Estimated by a model fitted to DFT

At the ML-estimated r2SCAN+rVV10 level, SrRuO3(100) [Pnma] with a SrNbO3(100) [Pnma] overlayer shows an interfacial work of separation of 4.13 J m⁻².

At the ML-estimated r2SCAN+rVV10 level, OsAl2(001) [I4/mmm] with a Mo3Ge(100) [Pm-3n] overlayer (remark: this method failed a lab check: work of separation) shows an interfacial work of separation of 3.51 J m⁻².

At the ML-estimated r2SCAN+rVV10 level, Cmcm YGe(111) on I-43d Cu15Si4(110) shows an interfacial work of separation of 2.61 J m⁻².

According to ML-estimated r2SCAN+rVV10, Pmmn RuB2(100) on Fm-3m Co2MnGe(111) has an interfacial work of separation of 4.35 J m⁻².